# Approximate values from a learned model (not first-principles results)

Task: estimate the ML-r2SCAN+rVV10 result for amorphous Si26.5B7.7Nb2.6O47.4N15.8 (remark: a learned potential made the glass).
Answer: Young's modulus E 88 GPa

Q: What does ML-r2SCAN+rVV10 give for amorphous Ge17.7Ta10.1Si3.8O68.4 (remark: a learned potential made the glass)?
A: The Young's modulus E is 64 GPa.

Q: What does ML-r2SCAN+rVV10 give for amorphous Si55Co45 oxide (remark: a learned potential made the glass)?
A: The Young's modulus E is 64 GPa.

Q: What does ML-r2SCAN+rVV10 give for amorphous arsenic-tellurium-selenium (35 at.% As, 55 at.% Te and 10 at.% Se) (remark: a learned potential made the glass)?
A: The Young's modulus E is 18.6 GPa.

Q: What does ML-r2SCAN+rVV10 give for amorphous Ti20.8La15.1O64.2 (remark: a learned potential made the glass)?
A: The Young's modulus E is 99 GPa.

Task: estimate the ML-r2SCAN+rVV10 result for amorphous As64Ge36 (remark: a learned potential made the glass).
Answer: Young's modulus E 45.3 GPa

Task: estimate the ML-r2SCAN+rVV10 result for amorphous La71Te29 oxide (remark: a learned potential made the glass).
Answer: Young's modulus E 61 GPa

Q: What does ML-r2SCAN+rVV10 give for amorphous Si19.4Hf6.8P6.1O67.7 (remark: a learned potential made the glass)?
A: The Young's modulus E is 67 GPa.

Q: What does ML-r2SCAN+rVV10 give for amorphous Si22.5Ca17.7O53.8N6 (remark: a learned potential made the glass)?
A: The Young's modulus E is 80 GPa.

Task: estimate the ML-r2SCAN+rVV10 result for amorphous Si14.2Hf13.1Bi7.3O65.5 (remark: a learned potential made the glass).
Answer: Young's modulus E 80 GPa

Task: estimate the ML-r2SCAN+rVV10 result for amorphous Ta19.1Y9.4Al3.9O67.6 (remark: a learned potential made the glass).
Answer: Young's modulus E 103 GPa

Q: What does ML-r2SCAN+rVV10 give for amorphous Sn49Zn26In15Ga10 oxide (remark: a learned potential made the glass)?
A: The Young's modulus E is 118 GPa.

Task: estimate the ML-r2SCAN+rVV10 result for amorphous Si57Ca43 oxynitride with 83% N (remark: a learned potential made the glass).
Answer: Young's modulus E 136 GPa

Q: What does ML-r2SCAN+rVV10 give for amorphous Hf23.1Y9.8Ge2.1O65 (remark: a learned potential made the glass)?
A: The Young's modulus E is 135 GPa.

Q: What does ML-r2SCAN+rVV10 give for amorphous Si27.5B6Li1.8O64.8 (remark: a learned potential made the glass)?
A: The Young's modulus E is 57 GPa.

Q: What does ML-r2SCAN+rVV10 give for amorphous Ca17.6P10.5Hf9.4O62.5 (remark: a learned potential made the glass)?
A: The Young's modulus E is 77 GPa.

Q: What does ML-r2SCAN+rVV10 give for amorphous Si22.3Ba13.5Zr4O48.8N11.4 (remark: a learned potential made the glass)?
A: The Young's modulus E is 69 GPa.

Q: What does ML-r2SCAN+rVV10 give for amorphous Ta25.18Hf3.22Al0.88O70.72 (remark: a learned potential made the glass)?
A: The Young's modulus E is 96 GPa.

Task: estimate the ML-r2SCAN+rVV10 result for amorphous Y28.1Na27O23.8N21.1 (remark: a learned potential made the glass).
Answer: Young's modulus E 62 GPa

Task: estimate the ML-r2SCAN+rVV10 result for amorphous La24.6P5.1B4Nb2.9O63.2 (remark: a learned potential made the glass).
Answer: Young's modulus E 73 GPa

Q: What does ML-r2SCAN+rVV10 give for amorphous Sb35Ge6Fe59 (remark: a learned potential made the glass)?
A: The Young's modulus E is 69 GPa.

Q: What does ML-r2SCAN+rVV10 give for amorphous Sn17Zr16.3O66.7 (remark: a learned potential made the glass)?
A: The Young's modulus E is 132 GPa.

Task: estimate the ML-r2SCAN+rVV10 result for amorphous Si20.6Hf16.8O38.2N24.4 (remark: a learned potential made the glass).
Answer: Young's modulus E 140 GPa

Task: estimate the ML-r2SCAN+rVV10 result for amorphous Ta20.4Sc8.6Y2.9O68.2 (remark: a learned potential made the glass).
Answer: Young's modulus E 105 GPa